Ge2 Mn2 N1 Sr1 (Pm); ML-DFT (r2SCAN); estimated Eg 0.00 eV
Cu2 La2 O11 Sr2 Ti2 (P4/mmm); ML-DFT (r2SCAN); estimated Eg 0.38 eV